ML estimates (not first-principles results).

At the ML-HSE06 level, BeP2(011) surface in C222_1 (from the bulk band edges) shows an IP of 5.71 eV.
At the ML-r2SCAN+U level, CoBO3(010) surface in Pna2_1 (from the bulk band edges) shows an IP of 8.03 eV.
According to ML-r2SCAN, Eu2B2O5(010) surface in P2_1/c (from the bulk band edges) has an IP of 2.09 eV.
At the ML-HSE06 level, Ti3Sn2W2O16(010) surface in Aea2 (from the bulk band edges) shows an IP of 8.55 eV.
At the ML-HSE06 level, rhombohedral perovskite LaCoO3(10-11) surface (from the bulk band edges) shows an IP of 5.41 eV.
According to ML-HSE06, the (110) facet of Rh5O6(BO3) in Cmc2_1 (from the bulk band edges) has an IP of 6.42 eV.
According to ML-r2SCAN+rVV10, the (331) surface of CaTe in Fm-3m (from the bulk band edges) has an IP of 4.81 eV.
At the ML-r2SCAN level, the (001) surface of Sc2NiFeO6 in C2/m (from the bulk band edges) shows an IP of 4.94 eV.
At the ML-HSE06 level, Mg4Al8Si5Ge5O36(120) surface in P2_1/c (from the bulk band edges) shows an IP of 8.84 eV.
At the ML-HSE06 level, the (11-1) facet of Bi14O20(SO4) in Cm (from the bulk band edges) shows an IP of 6.04 eV.
According to ML-r2SCAN, CrP3O9(01-1) surface in P-1 (from the bulk band edges) has an IP of 8.35 eV.
At the ML-HSE06 level, the (113) surface of Sr2In3O8 in P41 (from the bulk band edges) shows an IP of 6.18 eV.
According to ML-HSE06, PH4AsO2(10-1) surface in P2_1/c (from the bulk band edges) has an IP of 6.36 eV.
According to ML-r2SCAN+U, AlInAg2F8(121) surface in I4/m (from the bulk band edges) has an IP of 7.22 eV.
At the ML-HSE06 level, K2HfMo2O9(100) surface in P4_2/m (from the bulk band edges) shows an IP of 7.62 eV.
At the ML-HSE06 level, Na(NH3)2NH2(010) surface in C222_1 (from the bulk band edges) shows an IP of 4.64 eV.
At the ML-r2SCAN+U level, YNbO4(31-2) surface in C2/m (from the bulk band edges) shows an IP of 7.12 eV.
According to ML-r2SCAN, the (100) surface of AlSbTeS2 in Cmc21 (from the bulk band edges) has an IP of 5.56 eV.
According to ML-HSE06, the (10-1) surface of ZrOS2 in P21/m (from the bulk band edges) has an IP of 6.33 eV.
According to ML-HSE06, the (11-20) surface of Na2GaYO4 in P-3m1 (from the bulk band edges) has an IP of 5.47 eV.
According to ML-r2SCAN, CaAs2O6(010) surface in Pnma (from the bulk band edges) has an IP of 8.50 eV.
According to ML-HSE06, the (001) surface of Ba2DyLuO6 in C2/m (from the bulk band edges) (remark: 4f levels left out) has an IP of 3.95 eV.
According to ML-r2SCAN+rVV10, Sr6Sb2AsP(001) surface in P2_1/c (from the bulk band edges) has an IP of 3.32 eV.
At the ML-HSE06 level, SrSeF6(11-20) surface in R-3m (from the bulk band edges) shows an IP of 7.80 eV.